Estimates, from a fitted model

# ML-estimated Debye temperature Θ_D [K]
Zr$_4$InCu, 287
hexagonal TmRu$_2$ (P6$_3$/mmc), 252
Rh$_2$CuH$_6$, 398
Mn$_2$Sb$_{0.9}$Si$_{0.1}$, 251
Fe$_{0.09}$Ni$_{0.91}$, 455
Ti$_{0.92}$Zr$_{0.08}$, 364
GeAs$_4$S$_8$, 214
NbSnPd$_2$, 172
LuScP$_6$, 389
C2 Ru3 Tb1, 413
TaS$_{1.8}$Te$_{0.2}$, 229
PrIr2Ga2Al, 281
ErMn4Al8, 491
TaSi$_2$B, 517
cubic Fe$_6$InN$_2$Zn (Pm$\bar{3}$m), 425
Co2IrP, 337